{"compound": "cubic SrTl(110)/monoclinic Al2O3(100) stack", "method": "ML-r2SCAN+rVV10 with HSE06 band edges", "remark": "this method failed a lab check", "Schottky barrier to the valence band [eV]": 5.30}
{"compound": "Y3Ca3ScPd2", "space_group": "P-62m, no. 189", "method": "ML-BEEF-vdW", "total density of states (TDOS) at EF [per eV per atom]": 1.18}